ML estimates for materials that may not exist (not calculations).

Tm5MgIn3 in P63/mcm
functional: ML-r2SCAN
real dielectric function ε_1(633 nm): -4.2